Surrogate-model predictions for possibly hypothetical materials:

ML-DFT-r2SCAN predicts that orthorhombic BaMg$_5$Br$_2$ (space group #71) has a modulus of rigidity (G) of 13.2 GPa.
ML-DFT-r2SCAN predicts that trigonal Bi$_6$Ge$_3$TeO$_{18}$ (space group #159) has a modulus of rigidity (G) of 57 GPa.
ML-DFT-r2SCAN gives tetragonal LaZnPt$_2$Sb (space group #119) a modulus of rigidity (G) of 22.4 GPa.
ML-DFT-r2SCAN predicts that hexagonal SmMgNb (space group #186) has a modulus of rigidity (G) of 27.9 GPa.
ML-r²SCAN+U predicts that triclinic Ba$_2$ZnNiO$_5$ (space group #1) has a modulus of rigidity (G) of 35.6 GPa.
ML-r²SCAN+U gives Sc2Cu4GeO9 (space group C2) a modulus of rigidity (G) of 58 GPa.
ML-DFT-r2SCAN gives Ba6Zr9Al15Si2Ir4 (space group P-62m) a modulus of rigidity (G) of 41.7 GPa.
ML-DFT-r2SCAN gives tetragonal AgAuGaAlTe$_4$ (space group #82) a modulus of rigidity (G) of 18.6 GPa.
ML-DFT-r2SCAN gives HgY(SCN)4 (space group I-4) a modulus of rigidity (G) of 5.7 GPa.
ML-r²SCAN+rVV10 predicts that monoclinic Ga$_3$GeAsSe$_3$S$_4$ (space group #15) has a modulus of rigidity (G) of 18.0 GPa.
ML-DFT-r2SCAN predicts that trigonal ZnLaIO$_6$ (space group #149) has a modulus of rigidity (G) of 45.6 GPa.
ML-r²SCAN+rVV10 predicts that monoclinic Rb$_3$La$_2$PuS$_6$ (space group #12) has a modulus of rigidity (G) of 23.5 GPa.
ML-DFT-r2SCAN gives orthorhombic Y$_2$ZrO$_5$ (space group #62) a modulus of rigidity (G) of 87 GPa.
ML-DFT-r2SCAN predicts that V5Ni6Ga (space group P-3m1) has a modulus of rigidity (G) of 66 GPa.
ML-DFT-r2SCAN predicts that orthorhombic MnTh$_2$CN$_2$ (space group #71) has a modulus of rigidity (G) of 104 GPa.
ML-DFT-r2SCAN predicts that tetragonal Sc$_4$ZrN$_5$ (space group #139) has a modulus of rigidity (G) of 177 GPa.